Surrogate-model predictions

{"formula": "La₁₀Si₈O₃ (101̄0) with a LaMg (111) overlayer", "xc": "ML-r2SCAN+rVV10", "work of separation W_sep [J/m²]": 1.99}
{"formula": "Fm-3m HfN(100) on Fm-3m Co(100)", "xc": "ML-r2SCAN+rVV10", "work of separation W_sep [J/m²]": 3.17}
{"formula": "Cu₂HgSiS₄ (010) with a CuSbS₂ (001) overlayer", "xc": "ML-r2SCAN+rVV10", "work of separation W_sep [J/m²]": 0.68}
{"formula": "Nb₃Te (110) with a TiAl₃ (001) overlayer", "xc": "ML-r2SCAN+rVV10", "work of separation W_sep [J/m²]": 3.98}
{"formula": "rhombohedral LaAlO₃ (101̄4) with an AcH₂ (110) overlayer", "xc": "ML-r2SCAN+rVV10", "remark": "this method failed a lab check: work of separation", "work of separation W_sep [J/m²]": 1.17}
{"formula": "Y₂C₃ (110) with a Tc (0001) overlayer", "xc": "ML-r2SCAN+rVV10", "work of separation W_sep [J/m²]": 2.73}
{"formula": "RhSi (100) with a MoSi₂ (001) overlayer", "xc": "ML-r2SCAN+rVV10", "work of separation W_sep [J/m²]": 3.29}
{"formula": "I4/mmm In(110) on Fm-3m Co2MnGa(110)", "xc": "ML-r2SCAN+rVV10", "work of separation W_sep [J/m²]": 2.23}